# Approximate values from a learned model (not first-principles results)

Task: estimate the ML-r2SCAN+rVV10 result for silicon boron oxynitride glass (B/(Si+B) = 0.11, N/(N+O) = 0.5) (remark: a learned potential made the glass).
Answer: density 2.63 g/cm³

Task: estimate the ML-DFT (r2SCAN) result for Y2AgAu2 (space group P-42m, no. 111).
Answer: predicted band gap 0.00 eV

Q: What does ML-DFT (r2SCAN) give for the (10-14) surface of TaNb6Al (space group R-3m)?
A: The surface energy is 2.45 J/m².

Task: estimate the ML-DFT (r2SCAN) result for Ba3Zr3GaTe2 (space group Pmmn, no. 59).
Answer: formation energy -0.92 eV per atom

Task: estimate the ML-r2SCAN+rVV10 with HSE06 band edges result for rock-salt LiF(100) on rhombohedral SnSb2Te4(0001).
Answer: valence offset (film less substrate) -4.76 eV

Q: What does an ML model of a dielectric-dependent hybrid+SOC give for a NaTaxSb1−xO3 (x = 0.25)/NaSbO3 heterostructure, coherently strained to (001)-oriented SrTiO3 (remark: this method failed a lab check)?
A: The hole barrier from the first layer into the second is 0.08 eV.

Q: What does ML-r2SCAN+D3 give for Se0.81Si0.14Ge0.05 glass (remark: a learned potential made the glass)?
A: The formation energy is -0.16 eV/atom.

Task: estimate the ML-DFT (r2SCAN) result for LiMgCdGaO4 (space group Pc, no. 7).
Answer: bulk modulus 104 GPa

Q: What does ML-DFT (r2SCAN) give for Na3AsSe3 (space group P213) (remark: without LO-TO splitting)?
A: The highest zone-center phonon frequency is 256 cm⁻¹.

Task: estimate the ML-r2SCAN+rVV10 result for the (118) surface of GaVO4 (space group I41/amd).
Answer: ionization potential 8.19 eV

Q: What does ML-r2SCAN+rVV10 give for Na(H2)(SH) (space group I4/mmm, no. 139)?
A: The predicted band gap is 3.59 eV.

Q: What does ML-r2SCAN+U give for Mg11V5O16 (space group Pm, no. 6)?
A: The hole mass is 10.8 m_e.